These calculated values have been blurred a little, so none is exact

| crystal | symmetry | system | method | remark | result |
|---|---|---|---|---|---|
| fcc metallic silver | - | vacancy-mediated Co diffusion on the Ag sublattice | approximate DFT (r2SCAN) | - | 3D migration barrier 0.56 eV |
| wurtzite aluminium nitride | P63mc | Y–Y complex (Y_Al–Y_Al) | approximate hybrid DFT (HSE06) | - | binding energy of the complex for Y_Al⁰ + Y_Al⁺¹ → (Y_Al–Y_Al)⁺¹ (positive = bound) 0.05 eV |
| polar orthorhombic hafnium(IV) oxide | - | Ca_i diffusion, q=+2 | approximate DFT (r2SCAN) | r2SCAN's barrier changed by +0.47 eV from the smaller supercell to the larger, so it may not be converged in the cell's size | migration barrier along [0 0 1] 2.28 eV |
| sinoite (disilicon dinitride oxide) | - | P–H complex (P_Si–H_i) | approximate hybrid DFT (HSE06) | - | binding energy of the complex for P_Si⁻¹ + H_i⁻¹ → (P_Si–H_i)⁻² (positive = bound) 0.37 eV |
| bixbyite diindium trioxide | - | Si_i diffusion, q=+4 | approximate hybrid DFT (HSE06) | - | 3D migration barrier 2.41 eV |
| baddeleyite (zirconium(IV) oxide) | - | F–Ti complex (F_O–Ti_Zr) | approximate hybrid DFT (HSE06) | - | binding energy of the complex for F_O⁺¹ + Ti_Zr⁰ → (F_O–Ti_Zr)⁺¹ (positive = bound) 0.32 eV |
| alpha-quartz SiO2 | P3221 | C on O's site next to Mg on Si's site | approximate hybrid DFT (HSE06) | C_O–Mg_Si(+1) may not be converged | transition level ε(0/+1) measured from the VBM 4.42 eV |
| cubic zinc monoselenide | - | zinc divacancy (v_Zn–v_Zn) | approximate hybrid DFT (HSE06) | v_Zn–v_Zn can rearrange into a lower defect | transition level ε(−4/−3) measured from the VBM 2.31 eV |
| diamond cubic elemental silicon | Fd-3m | S–S complex (S_Si–S_Si) | approximate hybrid DFT (HSE06) | - | binding energy of the complex for S_Si⁺¹ + S_Si⁺¹ → (S_Si–S_Si)⁺² (positive = bound) 2.24 eV |
| rutile tin(IV) oxide | P42/mnm | In–N complex (In_Sn–N_O) | approximate hybrid DFT (HSE06) | - | binding energy of the complex for EF at midgap (positive = bound) -0.02 eV |
| rutile germanium(IV) oxide | - | Ta_i diffusion, q=+5 | approximate DFT (r2SCAN) | r2SCAN's barrier changed by -0.85 eV from the smaller supercell to the larger, so it may not be converged in the cell's size; In r2SCAN a form with the displaced host atom further from the guest, or the host further rearranged, lies up to 0.8 eV below the lowest compact form | 3D migration barrier 1.94 eV |
| beta-gallium sesquioxide | - | S–Si complex (S_O–Si_Ga) | approximate hybrid DFT (HSE06) | S_O–Si_Ga(+7) may not be converged; S_O–Si_Ga(+5) has rearranged away from the named sites; S_O–Si_Ga(+5) may not be converged; the host may rearrange around S_O–Si_Ga(+5); the host may rearrange around S_O–Si_Ga(+7) | transition level ε(+5/+7) measured from the VBM 0.32 eV |